Machine-learning estimates for known or invented materials:

R-3m NiCl2(0001) on Fm-3m PbS(100)
functional: ML-r2SCAN+rVV10 with HSE06 band edges
valence offset (film less substrate): -3.29 eV

EuCaBr5 (space group C2/c, #15)
functional: ML-DFT (r2SCAN)
remark: without LO-TO splitting
highest zone-center phonon frequency: 211 cm⁻¹